Estimated by a model fitted to DFT

Crystal & Space group & Case & Method & Binding energy (positive if they attract) (W_Hf(+1) + Cr_i(+1) → W_Hf–Cr_i(+2)) [eV] \\
\hline
monoclinic HfO2 & P21/c & complex of a W_Hf substitution and a chromium interstitial & surrogate HSE06 & 0.31 \\